Estimates for ideal, clean interfaces

## ZnSnP2(110)/BaMgF4(010) stack
ML-predicted r²SCAN+rVV10 results
work of separation per unit area: 0.63 J/m2

## P6/mmm ThNi2(0001) on P21/c Co2Al9(101)
ML-predicted r²SCAN+rVV10 results
work of separation per unit area: 4.03 J/m2

## NbB2(10-11)/Mg2Sn(111) stack
ML-predicted r²SCAN+rVV10 results
remark: this method failed a lab check: work of separation
work of separation per unit area: 1.41 J/m2

## AgGaTe2(110)/TlBiS2(10-14) stack
ML-predicted r²SCAN+rVV10 results
work of separation per unit area: 0.52 J/m2

## MoP(0001)/KAgO(110) stack
ML-predicted r²SCAN+rVV10 results
remark: this method failed a lab check: work of separation
work of separation per unit area: 1.79 J/m2

## HfC(100)/TaNi2(001) stack
ML-predicted r²SCAN+rVV10 results
work of separation per unit area: 4.27 J/m2

## VB2(10-12)/Ir(100) stack
ML-predicted r²SCAN+rVV10 results
work of separation per unit area: 5.62 J/m2

## Ta4AlC3(0001)/KPrTe2(10-14) stack
ML-predicted r²SCAN+rVV10 results
remark: this method failed a lab check: work of separation
work of separation per unit area: 1.34 J/m2